Estimates for ideal, clean interfaces

crystal, method, remark, work of separation [J/m2]
I41/amd TiO2(101) grown on Pnma Ca2SiO4(010), estimated r2SCAN+rVV10, -, 1.27
R-3m Ti5Al2C3(0001) grown on Pnma YCuS2(100), estimated r2SCAN+rVV10, this method failed a lab check: work of separation, 2.08
R-3c Zr3O(0001) grown on Cmc21 Si2N2O(100), estimated r2SCAN+rVV10, this method failed a lab check: work of separation, 4.02
P4/mmm CuAu(110) on I4/mcm SrS2(112), estimated r2SCAN+rVV10, this method failed a lab check: work of separation, 1.16
P-3m1 CaZn2P2(10-11) grown on I41/a CaMoO4(101), estimated r2SCAN+rVV10, -, 0.67
Pnnm CuSe2(101) grown on P21/c Co2Al9(001), estimated r2SCAN+rVV10, -, 2.26
Cmcm Fe3Al2Si4(001) grown on Pnma MoGe2(001), estimated r2SCAN+rVV10, -, 3.96
R-3m RbTmS2(0001) on P63/mmc SrIn2P2(0001), estimated r2SCAN+rVV10, -, 0.33
I-42d MgGeP2(110) grown on F-43m GaN(110), estimated r2SCAN+rVV10, -, 1.42
C2/m Nb6C5(11-1) grown on P63/mmc Mg(10-11), estimated r2SCAN+rVV10, -, 2.54
Pm-3m CuAu3(110) grown on I4/mmm NbPd3(001), estimated r2SCAN+rVV10, -, 3.75
Im-3m Ra(100) on Cmcm ZrSi2(001), estimated r2SCAN+rVV10, -, 1.09
I4/mmm Ca4P2O(110) grown on Pm-3m KMgF3(100), estimated r2SCAN+rVV10, -, 0.59
R-3c LaCuO3(10-14) grown on P63/mmc Ti2AlC(0001), estimated r2SCAN+rVV10, -, 7.48
Pnma Ni3B(011) grown on I41/amd Mg2NF(001), estimated r2SCAN+rVV10, this method failed a lab check: work of separation, 2.19
Pm-3m HfRu(100) on P4/mmm FeNi(001), estimated r2SCAN+rVV10, -, 4.17
P4/nmm Ta2Se(001) grown on F-43m AlP(100), estimated r2SCAN+rVV10, this method failed a lab check: work of separation, 0.39
Fm-3m PtIn2(111) on P-62m SrP(10-10), estimated r2SCAN+rVV10, this method failed a lab check: work of separation, 1.38
P-6m2 GaSe(0001) grown on Fm-3m Li2Se(111), estimated r2SCAN+rVV10, -, 0.23
Pm-3m MgPd(110) on Pm-3m SrTl(100), estimated r2SCAN+rVV10, -, 1.74
Fm-3m NiSi2(110) on Fm-3m Pd(111), estimated r2SCAN+rVV10, -, 4.16
Pm-3m RbCaF3(100) on I4/mmm XeF2(101), estimated r2SCAN+rVV10, -, 0.25
P-3m1 HfS2(0001) on Immm CsS(011), estimated r2SCAN+rVV10, -, 0.31
F-43m BeTe(111)B on Fm-3m Li2S(111), estimated r2SCAN+rVV10, -, 0.73